Machine-learning estimates, not calculations

Pnma Cr3C(011) on Pm-3n Nb3Sn(100) by ML-estimated r2SCAN+rVV10 => separation work 4.5 J m⁻²
Pnma GeS(100) on Fm-3m Xe(110) by ML-estimated r2SCAN+rVV10 => separation work 0.2 J m⁻²
F-43m InSb(100) on R-3m Ba2PCl(10-14) by ML-estimated r2SCAN+rVV10 => separation work 0.8 J m⁻²
NdTe(100) (Fm-3m) on a TbTe(100) (Fm-3m) substrate by ML-estimated r2SCAN+rVV10 => separation work 1.1 J m⁻²
BaSrTi2O6(110) (I4mm) [perovskite (100)] on a SiGe(110) (F-43m) substrate by ML-estimated r2SCAN+rVV10 => separation work 1.4 J m⁻²
Im-3m Fe(111) on P21/m NbSe3(10-1) by ML-estimated r2SCAN+rVV10 => separation work 1.7 J m⁻²
Nb6C5(021) (C2/m) on a MoP(10-10) (P-6m2) substrate by ML-estimated r2SCAN+rVV10 => separation work 2.6 J m⁻²
F-43m ZnSe(110) on P21/c Pb2O3(100) by ML-estimated r2SCAN+rVV10 => separation work 0.8 J m⁻²